Values estimated by a neural network for known or invented materials:

ML-r²SCAN gives orthorhombic Ni2MgO4 (space group #74) a modulus of rigidity of 73 GPa.

ML-r2SCAN+rVV10 predicts that amorphous (TiO2)0.523(ZnO)0.341(Y2O3)0.136 (remark: a learned potential made the glass) has an energy of formation from the elements of -3.09 eV atom⁻¹.

ML-r²SCAN gives amorphous (Al2O3)0.95(Na2O)0.05 (remark: a learned potential made the glass) a static dielectric constant of 8.4.

ML-r2SCAN+rVV10 gives W/Te site exchange in rhombohedral WTe (space group #166) (charge: 0) a defect formation energy E_form of a closely spaced antisite pair of 5.21 eV.

ML-r2SCAN with hybrid band edges gives amorphous Sn0.7Ta0.3O2.15 on monolayer MoSe2 (remark: a learned potential made the glass; this method failed a lab check) a ΔEc (insulator relative to the semiconductor) of -0.81 eV.

ML-r²SCAN predicts that cubic LaCs2IO6 (space group #225) has a valence-band hole effective mass of 3.4 m_e.

ML-r²SCAN gives an orthorhombic Y2SeTe2(010) slab (space group #71) a specific surface energy of 0.35 J/m^2.

ML-r2SCAN and PBEsol+U predicts that orthorhombic PuCeLi2Se4 (space group #19) has a static εr of 20.1.

ML-r²SCAN gives KRaY(BO3)2 (space group R3m) an estimated bandgap energy of 4.33 eV.

ML-r2SCAN+rVV10 predicts that orthorhombic RhPtNi2Ba4 (space group #47) has an estimated bandgap energy of 0.00 eV.

ML-HSE06 predicts that RbSrBiBr6 (space group P-31c) has an estimated bandgap energy of 4.61 eV.

ML-r²SCAN predicts that a cubic ReNbBaTlO6(110) slab (space group #216) has a work function Φ of 3.89 eV.

ML-r2SCAN with HSE06 band edges gives interstitial O in Sr3ZnPtO6 (space group R-3c) (remark: further charges may be stable) an ε(0/-) − Ev of 2.18 eV.

ML-r2SCAN+rVV10 gives a trigonal Sn2AuRh(10-13) slab (space group #164) a work function Φ of 4.55 eV.

ML-r2SCAN+rVV10 predicts that the interface between Sn(100) and TiN(110) (rock salt structure) (remark: this method failed a lab check) has a work of interfacial separation per unit area of 1.90 J/m^2.

ML-r2SCAN with HSE06 band edges gives a Cd monovacancy (V_Cd) in trigonal Cd2CaAs2 (space group #164) (remark: further charges may be stable) an ε(0/-) − Ev of 0.01 eV.